Predictions of a model fitted to DFT for materials that may not exist

- Fe4O5H3 (space group P-1): ML-r2SCAN+U electron DOS effective mass 9.6 m_0
- Rb14Ba7Sr2Ge8Te32 (space group R3c): ML-HSE predicted energy gap including spin-orbit interaction 1.60 eV
- Sr6ZnGe2O12 (space group C2/m): ML-r²SCAN magnetization M 0.056 Bohr magnetons per atom
- Zr12Sc24In2Ga4Ru9 (space group I4/mmm): ML-r²SCAN (remark: probably metallic, and in good metals electrons carry most of the heat) κ_min 0.796 W/m·K
- CaScHf3N5 (space group R3m), V_N⁰: ML-GGA-PBEsol change in net spin moment caused by a single vacancy 0.000 μB
- amorphous Bi77Ge13Co10 oxynitride with 12% N: ML-r2SCAN+rVV10 (remark: a learned potential made the glass) average coordination number of the cations 4.92
- Ru4CuGe5 (space group Pmmm): ML-r²SCAN absorption cross section per particle volume (C_abs/V) for a small sphere immersed in water, 400 to 700 nm 10.9 μm²/μm³
- Hf6CuC4 (space group Cmcm): ML-r²SCAN ⟨ε2^inter⟩ (800–2500 nm) 30.6
- Ta3RuCu2C (space group Fd-3m): ML-r²SCAN lowest plasmon excitation energy 19.4 eV
- LaMgMnPt (space group F-43m): ML-r²SCAN lowest plasmon excitation energy 12.2 eV
- YPd5P (space group P4/mmm): ML-r²SCAN 33 component of the elastic stiffness tensor in Voigt notation 233 GPa
- Bi25InO39 (space group P42/mmc): ML-r2SCAN+U Poisson's ratio 0.286
- BaCa5Mg5In6Cu2 (space group P4/nmm): ML-r²SCAN compressional wave velocity 4.00 km/s
- K2TiI2Br4 (space group I4/mmm): ML-r2SCAN+rVV10 in-plane (ab) hole effective mass 1.53 m_0
- ordered Cd1.5Zn3.5Cl8 (space group P-1): ML-DD-r2SCANH with spin-orbit coupling Eg^dir − Eg (DD-r2SCANH) 0.078 eV
- KYMo3O8 (space group R-3m): ML-r2SCAN+rVV10 predicted V(dE_g/dV) 1.36 eV
- Sc3V18Ti19 (space group Cm): ML-r²SCAN magnitude of the spin polarization at the Fermi level 0.4 %
- La2Pd6Zn (space group P-3m1): ML-r²SCAN Poisson's ratio 0.366
- HoGe2P2 (space group I4/mmm): ML-r²SCAN hyperbolic window width 0.347 eV
- Cr(110) on RuB2(210) (ruthenium diboride structure): ML-r2SCAN+rVV10 interfacial spacing d 1.36 Å
- Ca2RhPdZr6 (space group Immm), (010) slab: ML-r²SCAN tensile surface stress τ averaged over in-plane directions 1.00 N/m
- amorphous 44SiO₂–41SrO–15MgO (mol%): ML-r2SCAN with HSE06's shift (remark: a learned potential made the glass; this method failed a lab check) refractive index n at λ = 633 nm 1.644
- RbMnAs (space group P4/nmm), at 300 K: ML-r2SCAN+rVV10 heat-capacity-weighted phonon–phonon linewidth in per cent of frequency 1.06
- SrBTiN3 (space group P21), at 300 K: ML-r²SCAN heat-capacity-weighted phonon–phonon linewidth in per cent of frequency 1.71